crystal & symmetry & functional & remark & top optical phonon [cm-1] \\
\hline
TmAgSe$_{2}$ & P2$_{1}$2$_{1}$2$_{1}$, No. 19 & ML-r²SCAN & without LO-TO splitting & 205 \\